# Machine-learning estimates for real and hypothetical materials (not simulated directly)

Q: What does ML-r2SCAN with HSE06 band edges give for a tellurium-for-selenium substitution (Te_Se) in Li6B3Se7 (space group Pmna, #53) (remark: further charges may be stable)?
A: The (0/−) acceptor level above the valence band is 2.98 eV.

Q: What does ML-r2SCAN meta-GGA give for Gd2GeO5 (space group P21/c, #14) (remark: without LO-TO splitting)?
A: The ω_max(Γ) is 835 1/cm.

Q: What does ML-r2SCAN+rVV10 give for In4As19Te5Se72 glass (remark: a learned potential made the glass)?
A: The gravimetric density is 4.54 g/cm³.

Task: estimate the ML model of a dielectric-dependent hybrid with spin–orbit coupling result for the junction between LaAl0.25Sc0.75O3 and SrHf0.5Ti0.5O3 on a (001) SrTiO3 substrate (remark: this method failed a lab check).
Answer: Ev(LaAl0.25Sc0.75O3) - Ev(SrHf0.5Ti0.5O3) 0.27 eV

Task: estimate the ML-r2SCAN+rVV10 result for the (11-1) surface of BiSi2Se6 (space group P21/c).
Answer: ionization potential (IP) 5.72 eV

Task: estimate the ML-r2SCAN with HSE06 band edges result for a TaRu/6H-SiC(0001) stack (remark: this method failed a lab check).
Answer: n-type barrier height 0.94 eV

Task: estimate the ML-HSE06 hybrid DFT result for Rh4GaSc4LiS10O4 (space group P-1, #2).
Answer: ε∞ 8.3

Task: estimate the ML-r2SCAN+rVV10 result for the TiTe2/ML BiOCl contact.
Answer: unrelaxed work of separation W_sep 0.22 J m⁻²

Task: estimate the ML-r2SCAN+rVV10 result for Al0.8La0.2O0.529N0.647 glass (remark: a learned potential made the glass).
Answer: E 151 GPa

Q: What does ML-DD-RSH-CAM give for Zr on Tm's site in Tm3B5O12 (space group Pmna) (remark: further charges may be stable; 4f levels left out)?
A: The (+/0) donor level above the valence band is 6.00 eV.

Task: estimate the ML-r2SCAN+rVV10 result for BL CrBr3 (remark: this method failed a lab check).
Answer: energy per unit area required to separate the layers 0.202 J m⁻²

Q: What does ML-r2SCAN+rVV10 with HSE06 band edges give for monolayer SnS on Cu(110) (remark: this method failed a lab check)?
A: The n-type barrier height is 0.72 eV.

Q: What does ML-r2SCAN meta-GGA give for Ir3Sn4Zr6 (space group Cm, #8)?
A: The shear modulus of elasticity is 56 GPa.

Task: estimate the ML-r2SCAN meta-GGA result for In solute in Ti at 600 K.
Answer: Gibbs energy of GB segregation -0.23 eV

Task: estimate the ML-r2SCAN+rVV10 with HSE06 band edges result for a selenium vacancy defect (v_Se) in Li2P2Se6 (space group C2/m, #12) (remark: further charges may be stable).
Answer: (+/0) donor level above the valence band 0.23 eV

Task: estimate the ML-r2SCAN+rVV10 with HSE06 band edges result for ZnS(10-10) [P63mc] [4H polytype] grown on Sr2PdO3(001) [Immm].
Answer: Ev(ZnS) - Ev(Sr2PdO3) -0.57 eV

Q: What does ML-r2SCAN meta-GGA give for crystalline MoCrC2 in contact with amorphous HfO2 (remark: a learned potential made the glass; this method failed a lab check)?
A: The effective work function is 4.45 eV.

Task: estimate the ML-r2SCAN+rVV10 result for Zr(0001) on Al-ended Nb2AlC(0001) (211 MAX structure) (remark: this method failed a lab check).
Answer: reversible work per unit area to separate the interface into two free surfaces 3.73 J m⁻²

Task: estimate the ML-r2SCAN+rVV10 result for monolayer InSe on In(001).
Answer: unrelaxed work of separation W_sep 0.32 J m⁻²

Q: What does ML-r2SCAN with HSE06 band edges give for copper on the rubidium site (Cu_Rb) in Al4Cu3RbO8 (space group P-6m2, #187) (under the most favorable growth conditions for the defect) (remark: further charges may be stable)?
A: The defect formation energy at mid-gap is 1.36 eV.

Task: estimate the ML-HSE06 hybrid DFT result for Fe6H4F3N (space group P212121, #19).
Answer: predicted energy gap 1.76 eV

Q: What does ML-r2SCAN meta-GGA give for AlMgZr (space group Fmmm, #69)?
A: The plasma frequency ωp is 3.31 eV.

Q: What does ML-r2SCAN meta-GGA give for amorphous As16Sb7P13Te64 (remark: a learned potential made the glass)?
A: The DC dielectric constant is 32.1.

Task: estimate the ML-r2SCAN meta-GGA result for Ga3Co in contact with amorphous Al2O3 (remark: a learned potential made the glass; this method failed a lab check).
Answer: effective work function 3.89 eV

Task: estimate the ML-r2SCAN+rVV10 with HSE06 band edges result for a selenium vacancy defect (v_Se) in Ga2Sc3Y3Te6Se6 (space group P1, #1) (remark: further charges may be stable).
Answer: (+/0) donor level above the valence band 1.09 eV

Q: What does ML-r2SCAN meta-GGA give for a (110) slab of ZnSbAsO6 (space group P42nm, #102)?
A: The E_surf is 1.07 J m⁻².

Q: What does ML-r2SCAN+rVV10 give for an AgInSe2(110) [I-42d]/HfN(100) [Fm-3m] junction, lattice match 2 (remark: this method failed a lab check)?
A: The work per unit area to separate the interface into two free surfaces is 1.49 J m⁻².

Q: What does ML-r2SCAN meta-GGA give for an YIn3/Ge(001) stack?
A: The interface energy E_int is 0.42 J m⁻².

Q: What does ML-r2SCAN with hybrid band edges give for amorphous Al0.5Ti0.5N1.17/GaN (remark: a learned potential made the glass; this method failed a lab check)?
A: The conduction band offset (barrier for electrons) is 0.20 eV.

Q: What does ML-r2SCAN+U give for MoCrSr2O6 (space group C2/m, #12)?
A: The predicted energy gap is 0.81 eV.

Q: What does ML-r2SCAN meta-GGA give for In solute in Cu at 900 K?
A: The Gibbs energy of GB segregation is -0.54 eV.

Q: What does ML-r2SCAN+U and HSE06 give for SnNi2O4 (space group Pnma, #62)?
A: The ε∞ is 4.35.